# ML estimates for possibly hypothetical materials (not first-principles results)

With ML-r2SCAN, we obtain for Mn3NiLi8O12 [No. 3] an incompressibility of 126 GPa. With ML-r2SCAN, we obtain for Ba3Si3Os2Pd6Pt [No. 65] a formation energy per atom of -0.57 eV atom⁻¹.